Formula	Symmetry	System	Theory	Remark	Result
a-Ta0.82Sr0.18O2.23	-	-	ML-r2SCAN with HSE06's shift	a learned potential made the glass; this method failed a lab check	predicted Tauc gap 4.7 eV
Mo host with Bi solute at T = 600 K	-	-	ML-r2SCAN meta-GGA	-	free energy of solute segregation to grain boundaries -1.6 eV
amorphous SiO2–HfO2 dielectric stack incorporating a layer of Li–Gd–O with cation fractions of 50% Li and 50% Gd	-	-	ML-r2SCAN meta-GGA	a learned potential made the glass; this method failed a lab check; the HfO2 is largely crystalline	ΔV_th -0.70 V
ZnMgS2	#160	carriers: electrons	ML-HSE06 with spin-orbit coupling where it matters, over all directions	-	conduction-band effective mass 0.24 m_e
a-As22Se43Te35	-	-	ML-r2SCAN+rVV10	a learned potential made the glass	gravimetric density 5.0 g cm⁻³
CuScO2(11-20) (P63/mmc) covered by LaCuO2(01-12) (R-3m)	-	-	ML-r2SCAN+rVV10	this method failed a lab check	work of interfacial separation 1.3 J m⁻²
amorphous C35Ni35H14Zr16 at 2.899 g/cm³	-	-	ML-r2SCAN+rVV10	a learned potential made the glass	formation energy E_f 0.1 eV/atom
a-Si0.49La0.31Ta0.2O1.945	-	-	ML-r2SCAN meta-GGA	a learned potential made the glass	energy of formation -3.2 eV/atom
HgFe2Cd2Na3Se7	#10	selenium-on-mercury antisite defect (Se_Hg)	ML-HSE06 hybrid DFT	further charges may be stable	(1+/0) defect level above the top of the valence band 0.3 eV
PbZr0.5Ti0.5O3/SrHf0.75Ti0.25O3 on PrScO3(001)	-	-	an ML model of a dielectric-dependent hybrid with spin–orbit coupling	this method failed a lab check	conduction band offset (second layer relative to the first layer) 0.5 eV
Al3Au5Ag2	#15	-	ML-r2SCAN meta-GGA	-	G 29 GPa
Ga0.6P0.4O1.9/4H-SiC interface	-	-	ML-r2SCAN with hybrid band edges	a learned potential made the glass; this method failed a lab check	conduction-band offset ΔE_c (insulator relative to the semiconductor) 1.2 eV
Bi2Ir2O7(100) (Fd-3m)/LiNbO2(0001) (P63/mmc) interface	-	-	ML-r2SCAN+rVV10 with HSE06 band edges	this method failed a lab check	Schottky barrier Φ_n 2.1 eV
Au8Pt2Ge	C2/m	-	ML-HSE06 hybrid DFT	-	predicted E_g 0.0 eV
V8Zr3YC12	#3	-	ML-r2SCAN meta-GGA	-	G 170 GPa
Cd4Zn4TeSe7	#82	neutral tellurium vacancy (V_Te), Te-rich	ML-r2SCAN meta-GGA	-	defect formation energy 2.9 eV
Ni3Hf2Sc	#62	(230) facet	ML-r2SCAN meta-GGA	-	specific surface energy 1.9 J m⁻²
NaMn2BiCl8	P2/m	-	ML-HSE06 hybrid DFT	-	predicted E_g 4.1 eV
Al0.1875Ga0.8125As0.1875P0.8125/Hg0.0625Zn0.9375S0.4375Se0.375Te0.1875 heterojunction, strained to GaAs (001)	-	-	ML-HSE06 with spin–orbit coupling	this method failed a lab check	valence band offset (first layer relative to the second layer) 0.3 eV
Er0.7Hf0.3O1.65/monolayer MoS2 interface	-	-	ML-r2SCAN with hybrid band edges	a learned potential made the glass; this method failed a lab check; 4f levels left out	conduction-band offset ΔE_c (insulator relative to the semiconductor) 3.3 eV
Ca0.9La0.1O1.05/GaN interface	-	-	ML-r2SCAN with hybrid band edges	a learned potential made the glass; this method failed a lab check	conduction-band offset ΔE_c (insulator relative to the semiconductor) 1.1 eV
a-Ge30Sb4Se66	-	-	ML-r2SCAN+D3	a learned potential made the glass	energy of formation -0.2 eV/atom
Al6Fe2Zr3Sc	#160	-	ML-GGA-PBEsol	-	predicted E_g 0.0 eV
BaLa2H7	I4/mmm	-	ML-r2SCAN meta-GGA	-	predicted E_g 0.0 eV